{"formula": "Th2Cd3PdO9", "sg": "R3", "xc": "ML-r2SCAN", "mean electron effective mass [electron masses]": 3}
{"formula": "amorphous Si83Y17 oxynitride with 12% N", "xc": "an ML model of a learned potential", "density [g/cm³]": 2.8}
{"formula": "Sr₄Ga₂Si₂Te₂PbSe₁₀", "sg": "Cc, no. 9", "xc": "ML-r²SCAN+rVV10", "mean electron effective mass [electron masses]": 0.9}
{"formula": "Al₄Ga₂CoNi₂F₃", "sg": "Fm3̄m, no. 225", "xc": "ML-r2SCAN", "resistivity at 300 K [μΩ cm]": 31}
{"formula": "Fe₈₂B₁₅La₃ glass", "xc": "ML-r2SCAN", "remark": "a learned potential made the glass; the modulus is about 15% above a fully relaxed glass's", "Young's modulus [GPa]": 143}
{"formula": "KRhCdH₆", "sg": "Fmmm, no. 69", "xc": "ML-r2SCAN", "shear modulus [GPa]": 15}
{"formula": "In₀.₆₈₇₅Ga₀.₃₁₂₅As/In₀.₆₂₅Al₀.₃₇₅P heterojunction, (001) orientation, at the in-plane lattice constant of InAs₀.₀₆₂₅P₀.₉₃₇₅", "xc": "ML-HSE06 with spin–orbit coupling", "remark": "this method failed a lab check", "electron barrier from the first layer into the second [eV]": 0.9}
{"formula": "Y15Fe2Cu3W4", "sg": "P-6m2", "xc": "ML-r2SCAN", "shear modulus [GPa]": 26}
{"formula": "Fe₃Al(111) (Fm3̄m) contact to Sr₂B₂O₅(001) (P2₁/c)", "xc": "ML-r²SCAN+rVV10 with HSE06 band edges", "remark": "this method failed a lab check", "electron barrier [eV]": 1.5}
{"formula": "Ca2Ti2HfSiO10", "sg": "C2", "xc": "ML-r2SCAN", "bulk modulus [GPa]": 132}
{"formula": "Cr(110)/ZnO(112̄0)", "xc": "ML-r²SCAN+rVV10 with HSE06 band edges", "electron barrier [eV]": -0.3}
{"formula": "amorphous 85.7SiO₂–8Al₂O₃–6.3B₂O₃ (mol%)", "xc": "ML-r²SCAN with HSE06's shift", "remark": "a learned potential made the glass; this method failed a lab check", "estimated Tauc gap [eV]": 7.4}
{"formula": "Nb₃W gate electrode on HfO₂", "xc": "ML-r2SCAN", "remark": "a learned potential made the glass; this method failed a lab check", "effective work function [eV]": 3.8}
{"formula": "CaHo₂S₄", "sg": "Fd3̄m, no. 227", "xc": "ML-r²SCAN+rVV10", "mean electron effective mass [electron masses]": 0.6}
{"formula": "AlAs₀.₀₆₂₅Sb₀.₉₃₇₅/In₀.₄₃₇₅Al₀.₃₇₅Ga₀.₁₈₇₅As₀.₇₅Sb₀.₂₅ heterojunction, (001) orientation, at the in-plane lattice constant of InAs", "xc": "ML-HSE06 with spin–orbit coupling", "remark": "this method failed a lab check", "hole barrier from the first layer into the second [eV]": 0.1}
{"formula": "Pm-3m Pd3Sn(100) on C2/m CuAl(11-2)", "xc": "ML-r²SCAN+rVV10", "remark": "this method failed a lab check", "work of separation [J/m²]": 4.1}
{"formula": "ReTiO4", "sg": "F-43m", "case": "(100) surface", "xc": "ML-r2SCAN", "surface energy [J/m²]": 0.8}
{"formula": "Pd(111)/TeO₂(101)", "xc": "ML-r²SCAN+rVV10 with HSE06 band edges", "electron barrier [eV]": 1.9}
{"formula": "amorphous SiO₂/HfO₂ stack with an oxide layer whose cations are 50% aluminum and 50% samarium", "xc": "ML-r2SCAN", "remark": "a learned potential made the glass; this method failed a lab check; the HfO2 is largely crystalline", "threshold shift [V]": -0.25}
{"formula": "Mn₂Bi₄PdRh", "sg": "P3̄m1, no. 164", "xc": "ML-r2SCAN", "plasma frequency [eV]": 4.8}
{"formula": "La₂CoO₄", "sg": "P4₂/ncm, no. 138", "xc": "ML-HSE06", "electronic permittivity": 4.5}
{"formula": "SrSb gate electrode on HfO₂", "xc": "ML-r2SCAN", "remark": "a learned potential made the glass", "unrelaxed work of separation [J/m²]": 1.9}
{"formula": "aluminium orthoborate", "sg": "P6₃cm, no. 185", "case": "neutral missing O atom, μ_O at the O-rich limit", "xc": "ML-r2SCAN", "formation energy [eV]": 6.7}
{"formula": "Co₂IrZn", "sg": "Fm3̄m, no. 225", "case": "pair of Ir_Zn and Zn_Ir antisite defects, charge: 0", "xc": "ML-r2SCAN", "energy to exchange two nearby atoms [eV]": 0.3}